# Learned estimates of DFT results for real and hypothetical materials (not first-principles results)

C6H10N4O4 (P-1) by ML-r2SCAN -> vibrational free energy F$_{vib}$ at T = 298 K 191 meV per atom
Li$_{2}$AmCl$_{4}$ (C2/c, #15) by ML-r²SCAN+U -> vibrational free energy F$_{vib}$ at T = 298 K -23 meV per atom
SrHf4(PO4)6 (R-3) by ML-r2SCAN -> vibrational free energy F$_{vib}$ at T = 298 K 63 meV per atom
LiRaF$_{6}$ (R$\bar{3}$, #148) by ML-r2SCAN -> vibrational free energy F$_{vib}$ at T = 298 K -8 meV per atom
Cr2F7 (C2/c) by ML-r²SCAN+U -> vibrational free energy F$_{vib}$ at T = 298 K 31 meV per atom
RbAu(IO$_{3}$)$_{4}$ (C2, #5) by ML-r2SCAN -> vibrational free energy F$_{vib}$ at T = 298 K 19 meV per atom
Cs$_{2}$SiTe$_{3}$ (P4$_{2}$/m, #84) by ML-r²SCAN+rVV10 -> vibrational free energy F$_{vib}$ at T = 298 K -75 meV per atom
ZrSrSe (P4/nmm) by ML-r2SCAN -> vibrational free energy F$_{vib}$ at T = 298 K -39 meV per atom